Formula & Space group & Theory & Remark & Result \\
\hline
K3La2GeSe10 & R3 & ML-HSE & - & predicted energy gap 1.31 eV \\
Rb$_{2}$TeCl$_{6}$(111) deposited on HfGeO$_{4}$(112), lattice match 2 & - & ML-r²SCAN+rVV10 & this method failed a lab check & interfacial work of separation 0.55 J/m^2 \\
crystalline W$_{3}$AlN$_{4}$ deposited on a-HfO$_{2}$ & - & ML-r²SCAN & a learned potential made the glass; this method failed a lab check & WF_eff 4.20 eV \\
(101)-oriented Hf$_{2}$Zr$_{2}$Ti$_{2}$AlN surface & P2$_{1}$/m, No. 11 & ML-r²SCAN & - & specific surface energy 1.99 J/m^2 \\
V$_{3}$In$_{2}$Sb$_{3}$O$_{14}$ & C2/m, No. 12 & ML-HSE & - & high-frequency relative permittivity 4.75 \\
ScAl$_{3}$(100) contact to hexagonal CdSe(11$\bar{2}$0) & - & ML-r²SCAN+rVV10 with HSE06 band edges & this method failed a lab check & n-type SBH -0.25 eV \\
BaNdAl$_{3}$O$_{7}$ & Cmm2, No. 35 & ML-r²SCAN & - & incompressibility 117 GPa \\
Ba$_{8}$Mg$_{3}$Sn$_{4}$HgS$_{20}$ & Cmc2$_{1}$, No. 36 & ML-DD-RSH-CAM with spin-orbit coupling & - & predicted energy gap 3.29 eV \\
SrSnO$_{3}$/BaZrO$_{3}$ heterostructure, (001) orientation, at the in-plane lattice constant of LaGaO$_{3}$ & - & an ML model of a dielectric-dependent hybrid with spin–orbit coupling & this method failed a lab check & conduction band discontinuity ΔE$_{c}$ (positive if higher in BaZrO$_{3}$) 0.92 eV \\
YMnFeGe2 & I-4m2 & ML-r²SCAN & without LO-TO splitting & ω$_{max}$(Γ) 275 1/cm \\
Tl2AgBr2Cl & Cmc21 & ML-HSE & - & predicted energy gap 3.29 eV \\
Sr(001) on WO3(001) (monoclinic tungsten trioxide structure) & - & ML-r²SCAN+rVV10 & this method failed a lab check & interfacial work of separation 2.93 J/m^2 \\